These calculated values have been blurred a little, so none is exact

[approximate HSE06] baddeleyite-type HfO2, Ca on Hf's site next to Ca on Hf's site (remark: the host may rearrange around Ca_Hf–Ca_Hf(-2); the host may rearrange around Ca_Hf(0)): energy lowering upon pairing, Ca_Hf(-2) + Ca_Hf(0) → Ca_Hf–Ca_Hf(-2) = 1.04 eV
[approximate HSE06] beta-Si3N4 (P63/m), Ge_Si-V_N pair: transition level above valence band (+1/0) = 2.85 eV
[approximate HSE06] monoclinic Ga2O3, nearest-neighbour pair of a vacancy on the Ga sublattice and Mg occupying one Ga site (remark: Mg_Ga–v_Ga(+2) can rearrange into a lower defect; the host may rearrange around Mg_Ga–v_Ga(+2); Mg_Ga–v_Ga(+1) can rearrange into a lower defect; the host may rearrange around Mg_Ga–v_Ga(+1); Mg_Ga–v_Ga can rearrange into a lower defect): transition level above valence band (+2/+1) = 0.29 eV
[approximate r2SCAN] TaN, Co_Ta–V_Ta pair, WC-type: activation energy for migration (within the (0 0 1) plane) = 2.85 eV